Properties predicted by machine learning

Compound	Space group	Case	Method	Remark	Result
NiPdGe	P63/mmc, No. 194	-	ML-r²SCAN	-	resistivity at 300 K 14 μΩ cm
1L-GaS contacted by Y(0001)	-	-	ML-r2SCAN+rVV10	-	unrelaxed work of separation 5.5 J/m²
TiNb2Te6	C2/m, No. 12	-	ML-r²SCAN	without LO-TO splitting	top optical phonon 259 cm⁻¹
amorphous Fe57Co10Ni23Ta10	-	-	ML-r²SCAN	a learned potential made the glass	formation energy 0.1 eV/atom
Zr4CoPt	P4/mcc	(332) surface	ML-r²SCAN	-	surface energy 1.9 J/m²
Ba2TiO4	Imma, No. 74	Cl_O	an ML model of the study of a defect (r2SCAN, against HSE06's band edges, with one trapped carrier's self-interaction removed)	further charges may be stable	defect's formation energy in mid-gap, under the growth that favours it 0.2 eV
ZrAgIn	Pnma, No. 62	-	ML-r²SCAN	-	plasma frequency 2.7 eV
Ni3B7O13Cl	I-4	-	ML-r²SCAN	-	predicted band gap 2.2 eV
Na2O	Pn-3m, No. 224	In_Na	ML-r²SCAN	further charges may be stable	transition level above valence band (+1/0) 2.6 eV
GaAlO3	R3m	Cl on O's site	ML-r2SCAN with HSE06 band edges	further charges may be stable	transition level above valence band (0/-1) 5.3 eV
Li4Mn2Ge2Te4P3Se	C2	-	ML-r²SCAN	-	electronic permittivity by r2SCAN 9
RuOsSi3	Pbcn, No. 60	V_Os (q = 0), Os-rich growth conditions	ML-r²SCAN	-	defect formation energy 3.4 eV
K2LiGdH6	Fm-3m, No. 225	-	ML-r2SCAN+rVV10	-	predicted band gap 2.7 eV
1L-WSSe (Se side down) contacted by TiC(100)	-	-	ML-r2SCAN+rVV10	-	unrelaxed work of separation 0.4 J/m²
non-crystalline As–Te–Se (12 at.% As, 12 at.% Te and 76 at.% Se)	-	-	ML-r2SCAN with HSE06's shift	a learned potential made the glass; this method failed a lab check	predicted Tauc gap 1.2 eV
Cs2MnPW4Cl17	Cm, No. 8	-	ML-r2SCAN+U	-	energy of formation -1.3 eV per atom
Ta7VSi16	F222, No. 22	(113) surface	ML-RPBE	-	adsorption energy of NH2 by RPBE -0.7 eV
amorphous Ga17Sb44As39	-	-	an ML model of a learned potential	-	density 5.4 g/cm³
VPd2 on β-Ga2O3(100)	-	-	ML-r2SCAN with HSE06 band edges	this method failed a lab check	electron barrier 0.5 eV
RhW on amorphous HfO2	-	-	ML-r²SCAN	a learned potential made the glass	unrelaxed work of separation 2.3 J/m²
LiGaTeS	I212121	-	ML-r2SCAN+rVV10	-	static permittivity 9
Hf2Ag3Ru	P63/mmc, No. 194	-	ML-r²SCAN	-	predicted band gap 0.0 eV
Rh(100) deposited on BaZnOS(010)	-	-	ML-r2SCAN+rVV10	this method failed a lab check	work of separation 1.6 J/m²
PbZrS3	Pnma, No. 62	(101) surface	ML-r²SCAN	-	surface energy 0.3 J/m²